Estimates, from a fitted model

compound | ML-estimated band gap [eV]
Mn2O18Si5Sn4, 3.6
AgBS4Sn, 2.2
Se0.87S0.13, 2.0
KRh3MoO8, 1.4
RbAlI3, 3.4
Sb2SiZn, 1.2
Cu4Se4Y, 0.8
Ag2O8S2Sr, 4.4
Bi2Cl9Nb9O21, 2.7
MgCdSe2, 2.8
Sb2S0.28Se2.72, 1.2
KPSe4Sr, 2.8
KCl0.01Br0.99 [No. 225], 7.2
Ga2Na2O6Si, 5.0
Cs2I6KTb [No. 225], 3.8
CsAsO3, 5.0
Sr3Ti1.92Sn0.08O7, 3.4
Ag3NbSe4 [No. 215], 2.1
Pb0.04Sn0.96S0.81, 1.1
CuNa2SbSe3, 1.4
Na3Sm(SbS4)2, 2.0
FHgSe14 [No. 62], 1.7
LiCdN, 1.0
BiCrIrS6, 0.69